Predictions of a model fitted to DFT for possibly hypothetical materials (not simulated directly).

When La on Ba's site in Ba3Sc4O9 in R-3m is calculated with ML-HSE06 hybrid DFT (remark: further charges may be stable), the (+/0) donor level above the valence band is 4.32 eV. When RbB18Sb18(Sb3) in P-1 is calculated with ML-r2SCAN meta-GGA, the formation enthalpy is 0.05 eV atom⁻¹. When the (100) surface of K7LiPuCdSe7 in P21 (from the bulk band edges) is calculated with ML-r²SCAN+rVV10, the ionisation energy is 3.56 eV. We ran ML-r²SCAN+rVV10 with HSE06 band edges on N on S's site in HfS2 in P63/mmc (remark: further charges may be stable) and found that its (0/−) acceptor level above the valence band is 0.08 eV. We ran ML-r2SCAN meta-GGA on FeMo on top of a-ZrO₂ (remark: a learned potential made the glass; this method failed a lab check) and found that its effective metal work function is 4.11 eV. We ran ML-r2SCAN meta-GGA on Sc2WB6 in Pbam and found that its ωp is 1.88 eV. When an ordered Sn₀.₅Si₀.₅GaN₂(102) slab in I4̄2m, No. 121 is calculated with ML-RPBE, the DFT (RPBE) adsorption energy for O* is 0.78 eV. We ran ML-r²SCAN+rVV10 on Va_{Sn}⁰ in ordered ZnSnAs₁.₅P₀.₅ in P1, No. 1 (μ_Sn at the Sn-rich limit) and found that its energy of formation is 2.23 eV. When Ta(110) on LaInO3(001) (orthorhombic perovskite structure) is calculated with ML-r²SCAN+rVV10 with HSE06 band edges, the n-type SBH is 0.73 eV. We ran ML-r2SCAN meta-GGA on Pt3Sc on amorphous HfSiO4 with 2 O/nm² between them (remark: a learned potential made the glass; this method failed a lab check) and found that its effective metal work function is 5.08 eV. We ran ML-r2SCAN meta-GGA on a Cs₂TeO₄(001) slab in Pnma, No. 62 and found that its E_surf is 0.23 J/m^2. We ran ML-r2SCAN meta-GGA on a Mg₅Au₄Sn(113) slab in P4/mmm, No. 123 and found that its E_vac − EF is 3.98 eV.